## W3YIn4 [#119]
ML-r2SCAN results
ΔEf: 0.08 eV per atom

## junction between Na0.5Ag0.5TaO3 and LaScO3, strained to KTaO3 (001)
an ML model of a dielectric-dependent hybrid+SOC results
remark: this method failed a lab check
conduction-band edge of LaScO3 above that of Na0.5Ag0.5TaO3: 2.32 eV

## Ni2GeSi3 [#129]
ML-r2SCAN results
estimated band gap Eg: 0.00 eV

## Pnna SnWO4(010)/P63/mmc InSe(0001) heterojunction
ML-r2SCAN+rVV10 with HSE06 band edges results
valence-band edge of SnWO4 above that of InSe: 0.16 eV

## Ca3SiO [Pnma]
ML-r2SCAN and r2SCAN+rVV10 results
optical dielectric constant: 13.1

## Pnma HfSi(001)/P63/mmc AgCoO2(0001)
ML-r2SCAN+rVV10 with HSE06 band edges results
remark: this method failed a lab check
Schottky barrier to the conduction band: 1.36 eV

## bilayer Bi2Te2O
ML-r2SCAN+rVV10 results
remark: this method failed a lab check
work of separation: 0.308 J m-2

## junction between Hg0.1875Mg0.8125Te and Hg0.375Cd0.625Se0.5625Te0.4375, strained to CdTe (001)
ML-HSE06+SOC results
remark: this method failed a lab check
valence-band edge of Hg0.1875Mg0.8125Te above that of Hg0.375Cd0.625Se0.5625Te0.4375: -0.38 eV

## junction between PbSnO3 and BiGaO3, strained to AgNbO3 (001)
an ML model of a dielectric-dependent hybrid+SOC results
remark: this method failed a lab check
conduction-band edge of BiGaO3 above that of PbSnO3: 0.39 eV

## PdSnGe [#31]
ML-r2SCAN results
remark: without LO-TO splitting
highest Γ-point phonon frequency: 207 cm⁻¹

## MgHf5Rh6 [#71]
ML-r2SCAN results
estimated band gap Eg: 0.00 eV

## Rh4CuZn3 [I4/mmm]
ML-r2SCAN results
ΔEf: -0.27 eV per atom